Output of a DFT surrogate for possibly hypothetical materials:

| formula | functional | remark | effective work function [eV] |
|---|---|---|---|
| Zr3Ba/a-ZrO2 gate stack | ML-r²SCAN | a learned potential made the glass; this method failed a lab check | 3.55 |
| LuPb/a-SiO2 gate stack | ML-r²SCAN | a learned potential made the glass; this method failed a lab check | 3.70 |
| largely disordered Sc/a-Al2O3 gate stack | ML-r²SCAN | a learned potential made the glass; this method failed a lab check | 3.33 |
| largely disordered TaTl/a-HfO2 gate stack, with 7 interfacial O atoms per nm² | ML-r²SCAN | a learned potential made the glass; this method failed a lab check | 4.35 |
| Ni3La/a-ZrO2 gate stack | ML-r²SCAN | a learned potential made the glass; this method failed a lab check | 3.65 |
| Mo3Ag/a-HfO2 gate stack, with 7 interfacial O atoms per nm² | ML-r²SCAN | a learned potential made the glass; this method failed a lab check | 4.65 |
| crystalline Pd3V on amorphous HfO2 | ML-r²SCAN | a learned potential made the glass; this method failed a lab check | 4.54 |
| IrY/a-HfO2 gate stack | ML-r²SCAN | a learned potential made the glass; this method failed a lab check | 3.45 |
| N3Ir/a-SiO2 gate stack | ML-r²SCAN | a learned potential made the glass; this method failed a lab check | 4.18 |
| BaMn/a-Al2O3 gate stack | ML-r²SCAN | a learned potential made the glass; this method failed a lab check | 3.28 |
| Zn3Cu on amorphous Al2O3 with 4.5 O/nm² between them | ML-r²SCAN | a learned potential made the glass; this method failed a lab check | 4.88 |
| BaGa/a-HfO2 gate stack | ML-r²SCAN | a learned potential made the glass; this method failed a lab check | 3.26 |
| largely disordered Cu3Ru/a-Al2O3 gate stack | ML-r²SCAN | a learned potential made the glass; this method failed a lab check | 4.49 |
| HfV/a-HfO2 gate stack, with 2 interfacial O atoms per nm² | ML-r²SCAN | a learned potential made the glass; this method failed a lab check | 3.56 |
| crystalline Ti3NbN4/a-Al2O3 gate stack | ML-r²SCAN | a learned potential made the glass; this method failed a lab check | 3.42 |
| crystalline Hf3AlC4/a-Al2O3 gate stack | ML-r²SCAN | a learned potential made the glass; this method failed a lab check | 3.65 |
| largely disordered W3La/a-ZrO2 gate stack | ML-r²SCAN | a learned potential made the glass; this method failed a lab check | 3.56 |
| Ta3Pd/a-ZrO2 gate stack | ML-r²SCAN | a learned potential made the glass; this method failed a lab check | 3.99 |
| crystalline W3Ir/a-HfO2 gate stack | ML-r²SCAN | a learned potential made the glass; this method failed a lab check | 4.22 |
| crystalline TaTiN2/a-ZrO2 gate stack, with 7 interfacial O atoms per nm² | ML-r²SCAN | a learned potential made the glass; this method failed a lab check | 4.93 |
| crystalline Nb3ZrN4/a-ZrO2 gate stack | ML-r²SCAN | a learned potential made the glass; this method failed a lab check | 3.58 |
| crystalline Zr3HfN4 on amorphous Al2O3 with 7 O/nm² between them | ML-r²SCAN | a learned potential made the glass; this method failed a lab check | 4.79 |
| Ru3Zr on amorphous HfO2 with 7 O/nm² between them | ML-r²SCAN | a learned potential made the glass; this method failed a lab check | 4.54 |
| crystalline HfN/a-ZrO2 gate stack, with 4.5 interfacial O atoms per nm² | ML-r²SCAN | a learned potential made the glass; this method failed a lab check | 3.67 |